# ML estimates for materials that may not exist

ML-r2SCAN gives ScZr2Rh in Imm2 a plasma energy of 3.82 eV.
ML-r2SCAN predicts that AgPdCaSr in Amm2, No. 38 has a plasma energy of 4.08 eV.
ML-r2SCAN gives Ta2Ti2SbAu in P2/c, No. 13 a plasma energy of 2.46 eV.
ML-r2SCAN gives Ag2Mg3Y2 in R-3, No. 148 a plasma energy of 3.32 eV.
ML-r2SCAN predicts that RuPd5Sc4Zr2 in P212121, No. 19 has a plasma energy of 2.92 eV.
ML-r2SCAN gives Ni3B20Pt2 in Pm-3m, No. 221 a plasma energy of 3.00 eV.
ML-r2SCAN gives V24Ga5 in I-43m, No. 217 a plasma energy of 1.50 eV.
ML-r2SCAN gives ZrMn2Lu in Fm-3m, No. 225 a plasma energy of 4.21 eV.